{"compound": "TlTiHg2Se2S2", "space_group": "I-4m2", "method": "ML-r²SCAN", "Young's modulus [GPa]": 22.6}
{"compound": "Ca2Pd3Sn2", "space_group": "C2/m", "method": "ML-r²SCAN", "least unscreened plasma energy over polarisations [eV]": 2.31}